Learned estimates of DFT results for real and hypothetical materials.

Calculations on Al3Sc(111) on NaCl(001) (rock salt structure) with ML-r2SCAN+rVV10 (remark: this method failed a lab check) yield a work of separation of 0.30 J/m². Calculations on the OsAl2(110) [I4/mmm]/4H silicon carbide (11-20) interface with ML-r2SCAN+rVV10 with HSE06 band edges yield a valence offset (film less substrate) of 1.19 eV.